# Predictions of a model fitted to DFT for real and hypothetical materials (not calculations)

1. S71Zr29 glass: ML-r²SCAN+rVV10 (remark: a learned potential made the glass) ρ 3.78 g/cm3
2. BaLa2Ir2H12Te (space group C2/m), V on La's site: an ML model of the study of a defect (r²SCAN, against HSE06's band edges) (remark: further charges may be stable) defect formation enthalpy at mid-gap E_F under the growth conditions most favourable to the defect 2.61 eV
3. YAgTe2 (yttrium silver telluride) (space group P-421m, No. 113), nitrogen substituting for tellurium, Δμ at the growth limit of lowest defect ΔH_f: ML-r²SCAN+rVV10 with HSE06 band edges (remark: further charges may be stable) defect formation energy E^f for a mid-gap Fermi level 1.78 eV
4. Na2LiAlAs2 (sodium lithium aluminum arsenide) (space group Cmce, No. 64), (110) surface, from the bulk band edges: ML-HSE ionization energy 4.09 eV
5. Si0.66Al0.17B0.11Mg0.06OxNy glass (N/(N+O) = 0.35): ML-r²SCAN (remark: a learned potential made the glass) total dielectric constant (electronic + ionic) 6.25
6. Sr4SnN4 (space group Imma): ML-r²SCAN predicted E_gap 1.02 eV
7. intermetallic Nb3Mo4Cr (space group P4/mmm, No. 123): ML-r²SCAN unscreened plasma frequency 6.70 eV
8. Sc6MoO12 (scandium molybdenum oxide) (space group R-3, No. 148), (0001) surface, from the bulk band edges: ML-HSE ionization energy 7.69 eV
9. Y2NiSiO6 (space group Pnma): ML-HSE predicted E_gap 4.91 eV
10. Cl4 Cs2 F2 Pu1 (space group I41/a, No. 88): ML-r²SCAN+U average electron effective mass 37 m₀
11. Hf0.96Zr0.04O2 glass: ML-r²SCAN+rVV10 (remark: a learned potential made the glass) ρ 9.39 g/cm3
12. K1 O9 Si3 Ta1 (space group P-1, No. 2): ML-r²SCAN (remark: without LO-TO splitting) ω_max(Γ) 1181 cm^-1
13. Mg2SnSe4 (magnesium tin selenide) (space group Pnma, No. 62): ML-r²SCAN+rVV10 (remark: without LO-TO splitting) ω_max(Γ) 306 cm^-1
14. Ge/In0.0625Al0.8125Ga0.125As0.1875P0.8125 heterojunction, (001) orientation, at the in-plane lattice constant of Si0.4375Ge0.5625: ML-HSE06 + SOC (remark: this method failed a lab check) conduction band offset E_c(In0.0625Al0.8125Ga0.125As0.1875P0.8125) − E_c(Ge) -0.32 eV
15. AlZnIn5GaAs3Se7 (space group P21): ML-HSE predicted E_gap 1.50 eV
16. MgPd7Ge2Bi2 (space group P3m1): ML-r²SCAN unscreened plasma frequency 4.72 eV
17. Al3 Ba2 F12 P1 (space group P-4, No. 81), (100) surface: ML-r²SCAN specific surface energy 0.41 J m-2
18. La2CuGaS4 (lanthanum copper gallium sulfide) (space group P21/m, No. 11): ML-r²SCAN average electron effective mass 0.65 m₀
19. O1 Te5 Ti2 V1 (space group I-42m, No. 121): ML-r²SCAN+rVV10 bulk elastic modulus 33.8 GPa
20. MgHfTa2O8 (magnesium hafnium tantalum oxide) (space group C2/c, No. 15): ML-HSE E_f -3.15 eV atom⁻¹
21. intermetallic FeRu4Pt (space group P-6, No. 174): ML-r²SCAN bulk elastic modulus 285 GPa
22. intermetallic AcRhAg3 (space group Cmmm, No. 65): ML-r²SCAN E_f -0.27 eV atom⁻¹
23. monoclinic V2O5(001) on orthorhombic FeSe2(001): ML-r²SCAN+rVV10 with HSE06 band edges valence band offset E_v(V2O5) − E_v(FeSe2) -1.78 eV
24. amorphous Si73B27: ML-r²SCAN (remark: a learned potential made the glass) formation energy per atom (E_form) 0.26 eV atom⁻¹
25. bcc tungsten, isolated Te impurity: ML-r²SCAN ΔH_sol (elemental solute reference) 3.34 eV
26. Ge4 Os4 P4 Ru1 (space group R3, No. 146): ML-r²SCAN+rVV10 hole effective mass 0.58 m₀
27. Ba3Sr6Mg2ZnO12 (space group Pmmm), (001) surface: ML-r²SCAN+rVV10 specific surface energy 0.76 J m-2
28. Sr5Ga2As6 (strontium gallium arsenide) (space group Pbam, No. 55), lithium substituting for strontium: ML-r²SCAN with HSE06 band edges (remark: further charges may be stable) ε(0/1-) − E_v 0.07 eV
29. As1 S1 Th1 (space group P4/nmm, No. 129), (100) surface: ML-r²SCAN work function 3.36 eV
30. V2Rh5Si (vanadium rhodium silicide) (space group Pbam, No. 55), (010) surface: ML-r²SCAN work function 4.61 eV
31. Si0.71875Ge0.28125/In0.5Al0.1875Ga0.3125As on GaAs(110): ML-HSE06 + SOC (remark: this method failed a lab check) conduction band offset E_c(In0.5Al0.1875Ga0.3125As) − E_c(Si0.71875Ge0.28125) 0.11 eV
32. SrScRhO4 (strontium scandium rhodium oxide) (space group Imma, No. 74): ML-r²SCAN total (electronic + ionic) dielectric constant 13.0